Surrogate-model predictions

ML-estimated hybrid DFT (HSE06) predicts that N on O's site next to interstitial Mn in HfO2 (Pca21) (remark: shallow levels aren't counted) has a transition level above valence band (+2/+1) of 2.7 eV.